Estimates, from a fitted model

Columns: ML-estimated band gap [eV]; ML-estimated characteristic Debye temperature [K]; ML-estimated static relative permittivity; ML-estimated formation enthalpy [eV/atom]
Mg₂Hf₃Rb₈Cl₂₄: 5.41, 192, 7.6, -2.28
P₃Os₂: 1.03, 473, 25, -0.50
Mg₆BiAgCs₂: 0.55, 204, 17, -0.23
Ca₀.₈Sr₀.₂ErO₃: 5.17, 422, 20, -3.47
P0.91As1.09Cd3: 0.19, 203, 24, -0.19
NiS₁.₈Se₀.₂: 0.40, 401, 13, -0.42
Sb₀.₇₁As₀.₂₉O: 2.41, 245, 20, -1.19
InKO₂: 3.81, 415, 10, -1.87